Estimates from a network trained on simulations for known or invented materials:

Ba5Se4S [Immm], F on S's site, in the growth that favours it most by ML-r²SCAN+rVV10 with HSE06 band edges (remark: further charges may be stable) -> defect formation energy ΔH<sub>D</sub>,q (q = +1, E<sub>F</sub> = E<sub>V</sub>) -2.02 eV
I4/mmm In(001) on R-3m NaLuS2(10-14) by ML-r²SCAN+rVV10 -> shortest distance across the interface 2.88 Å
Mg<sub>2</sub>SrTeO<sub>6</sub> [R3], temperature: 300 K by ML-r²SCAN+U -> percentage contribution of tunneling to thermal conductivity 7.2
Mg<sub>2</sub>Zn<sub>2</sub>CuGe<sub>2</sub>Ir [P-6m2] by ML-r2SCAN -> v<sub>t</sub> 2.38 km s⁻¹